Please note that all values here are machine-learned estimates of the indicated method's results, not actual calculations or measurements. Some random noise has been added.

For one F atom in an interstitial position as a nearest neighbour of the Li_Ge substitutional defect in germanium, ML-estimated HSE06 gives the binding energy (neutral pair relative to its separate neutral parts, positive if bound) as about 1.6 eV.
ML-estimated HSE06 pair dissociation energy (energy needed to split the neutral pair into isolated neutral defects) for one Fe atom in an interstitial position as a nearest neighbour of Ba substituting for Ge in SiGe, ordered as zinc blende (the real alloy is random): 2.5 eV.
Entry for the Mo_i defect in the first coordination shell of an extra Cu atom between lattice sites in silicon: ML-estimated HSE06 defect binding energy (pair and separate parts all uncharged, positive means bound) = 0.4 eV.
The entry for the nearest-neighbour pair of the Mn_Ge substitutional defect and an interstitial Cr atom in Ge records the ML-estimated HSE06 neutral binding energy (referenced to the two isolated neutral defects, positive if pairing is favoured) as 2.6 eV.
With the ML-estimated HSE06 functional, the total binding energy for a cluster of one Si and one Te substituted next to a vacancy in Ge (Fd-3m) (remark: all defects neutral) works out to 2.3 eV.
Estimated pair binding energy for the 1NN complex of substitutional As on the Ge site with substitutional Pd on the Ge site in Ge (Fd-3m) (remark: all defects neutral) (ML-estimated HSE06): about 1.8 eV.
Q: What is the ML-estimated HSE06 total vacancy-dopant binding energy for a vacancy with three C on neighbouring lattice sites in germanium (remark: all defects neutral)? A: 0.6 eV.
According to ML-estimated HSE06, the pair binding energy (energy of the isolated neutral defects minus that of the neutral pair) for the nearest-neighbour configuration of Sb occupying one Ge site and substitutional B in germanium equals 1.1 eV.
As for the Be_Ge substitutional defect immediately neighbouring the Au interstitial in SiGe (F-43m), the pair binding energy (neutral charge states, negative if unbound) with ML-estimated HSE06 comes out at 1.6 eV.
We consider C occupying one Si site as a nearest neighbour of the Li_Si substitutional defect in SiGe, ordered as zinc blende (the real alloy is random) (remark: all defects neutral), for which the ML-estimated HSE06 pairwise binding energy is about 0.5 eV.
If ML-estimated HSE06 is used for a complex of Mn at an interstitial site and F on the Ge sublattice at nearest-neighbour separation in germanium (remark: all defects neutral), the resulting pair binding energy is about 2.3 eV.
ML-estimated HSE06 complex binding energy (sum of the two neutral formation energies minus that of the neutral pair) for one C atom in an interstitial position as a nearest neighbour of Ta on the Si sublattice in Si: about 3.17 eV.
For the first-neighbour pair formed by substitutional Cd on the Si site and an interstitial Pd atom in Si, the pair binding strength (energy by which the neutral pair lies below its separate neutral constituents) expected from ML-estimated HSE06 is about 1.94 eV.
